compound & symmetry & case & theory & remark & result \\
\hline
Mg$_{15}$S$_{4}$Se$_{11}$ & P3m1, no. 156 & - & ML-r2SCAN meta-GGA & - & rigidity modulus 19.8 GPa \\
hafnium oxide & Pca2$_{1}$, no. 29 & substitutional Al impurity at the Hf site (Al$_{Hf}$) & ML-r2SCAN with HSE06 band edges & further charges may be stable & acceptor ionization energy (0/-) 1.08 eV \\
ScPtSb(100) on top of AlF$_{3}$(10$\bar{1}$1) & - & - & ML-r2SCAN+rVV10 with HSE06 band edges & - & ΔE$_{v}$ (ScPtSb relative to AlF$_{3}$) 7.04 eV \\
indium monotelluride & R$\bar{3}$m, no. 166 & substitutional Zr impurity at the Te site (Zr$_{Te}$) & ML-r2SCAN+rVV10 with HSE06 band edges & further charges may be stable & acceptor ionization energy (0/-) 0.40 eV \\
KNbO$_{3}$/PbZrO$_{3}$ interface (substrate: KTaO$_{3}$(001)) & - & - & an ML model of a dielectric-dependent hybrid + spin-orbit coupling & this method failed a lab check & ΔE$_{v}$ (KNbO$_{3}$ relative to PbZrO$_{3}$) -0.75 eV \\
monoclinic Sr₂DyPO₆ & P2₁/c, No. 14 & - & ML-HSE06 hybrid DFT & 4f levels left out & estimated bandgap energy 6.49 eV \\
aluminum & P6$_{3}$/mmc, no. 194 & dilute-limit Mg incorporation & ML-r2SCAN meta-GGA & - & solution energy relative to the elemental solute 0.32 eV \\
Ir(110)/ML GaTe contact & - & - & ML-r2SCAN+rVV10 with HSE06 band edges & this method failed a lab check & n-SBH 0.85 eV \\
NiCu$_{2}$Al$_{3}$ & R3m, no. 160 & (0001) facet & ML-r2SCAN meta-GGA & - & E$_{vac}$ − E$_{F}$ 4.41 eV \\
Ni$_{2}$AuF$_{6}$ & P2$_{1}$/c, no. 14 & - & ML-PBEsol+U & without LO-TO splitting & maximum zone-center phonon frequency (no LO-TO splitting) 495 cm^-1 \\
RbSr$_{2}$NpO$_{6}$ & P2$_{1}$/c, no. 14 & - & ML-r2SCAN meta-GGA & without LO-TO splitting & maximum zone-center phonon frequency (no LO-TO splitting) 720 cm^-1 \\
Sm$_{3}$Y$_{5}$O$_{12}$ & P1, no. 1 & - & ML-r2SCAN and HSE06 & - & high-frequency dielectric constant 3.60 \\
LuNbO4 & I41/amd & O vacancy & ML-HSE06 hybrid DFT & further charges may be stable & (+/0) thermodynamic transition level above the valence band edge 3.85 eV \\
Al$_{2}$O$_{3}$-doped CaO glass (13.6 mol% Al$_{2}$O$_{3}$) & - & - & ML-r2SCAN+rVV10 & a learned potential made the glass & tensile modulus 79 GPa \\
orthorhombic NaSc₂TeF₁₁ & Cmmm, No. 65 & - & ML-r2SCAN meta-GGA & - & bulk elastic modulus 64 GPa \\
HfIrZnAl & F$\bar{4}$3m, no. 216 & - & ML-r2SCAN meta-GGA & - & hole effective mass 0.58 m_e \\
CuInVO$_{5}$ & P2$_{1}$/c, no. 14 & (001) facet, from the bulk band edges & ML-r2SCAN meta-GGA & - & ionization potential 6.96 eV \\
KMn$_{3}$SbBr$_{6}$N$_{8}$ & Ima2, no. 46 & - & ML-r2SCAN meta-GGA & - & hole effective mass 7.2 m_e \\
amorphous SiO2/HfO2 with an oxide layer of 75% B and 25% Li & - & - & ML-r2SCAN meta-GGA & a learned potential made the glass; this method failed a lab check; the HfO2 is largely crystalline & shift in threshold voltage -0.582 V \\
C14H12N4 & P-1 & (100) surface, from the bulk band edges & ML-r2SCAN+rVV10 & - & ionization potential 5.11 eV \\
BaCaTiSe$_{2}$O$_{2}$ & Cc, no. 9 & substitutional Nb impurity at the Ti site (Nb$_{Ti}$) & ML-DD-RSH-CAM & further charges may be stable & (+/0) thermodynamic transition level above the valence band edge 2.18 eV \\
Th20Pd6Au9 & Pm & - & ML-r2SCAN meta-GGA & - & bulk elastic modulus 88 GPa \\
La$_{5}$Si$_{3}$ & I4/mcm, no. 140 & - & ML-r2SCAN meta-GGA & - & mean linear CTE at 300 K 11.5 ×10⁻⁶ K⁻¹ \\
Rh$_{5}$Ge$_{6}$ & Immm, no. 71 & - & ML-r2SCAN, quasi-harmonic to first order & - & r²SCAN orientation-averaged coefficient of linear thermal expansion at 300 K 10.9 ×10⁻⁶ K⁻¹ \\
YO$_{0.54}$N$_{0.64}$ glass & - & - & ML-r2SCAN meta-GGA & a learned potential made the glass & dielectric constant κ (static) 20.9 \\
Ba2La3AgTe7 & P21/m & - & ML-r2SCAN meta-GGA & - & ε$_{∞}$ (r2SCAN) 7.58 \\
Zr in the Rh matrix (T = 500 K) & - & - & ML-r2SCAN meta-GGA & - & grain boundary segregation free energy -0.58 eV \\
SrTi$_{2}$RuSb & P4/nmm, no. 129 & (110) facet & ML-r2SCAN meta-GGA & - & E$_{vac}$ − E$_{F}$ 3.30 eV \\
RuSbS & P21/c & Sb and S on each other's sites, charge: 0 & ML-r2SCAN meta-GGA & - & formation energy of a close antisite pair 1.20 eV \\
Ta$_{2}$O$_{5}$/Lu$_{2}$O$_{3}$-doped La$_{2}$O$_{3}$ glass (12 mol% Ta$_{2}$O$_{5}$ and 10 mol% Lu$_{2}$O$_{3}$) & - & - & ML-r2SCAN meta-GGA & a learned potential made the glass & dielectric constant κ (static) 24.8 \\
Ge$_{32}$As$_{32}$Ti$_{32}$Zn$_{4}$ glass & - & - & ML-r2SCAN meta-GGA & a learned potential made the glass & dielectric constant κ (static) 20.6 \\
Li2HgI4 & I-4 & - & ML-r2SCAN and r2SCAN+rVV10 & - & high-frequency dielectric constant 4.04 \\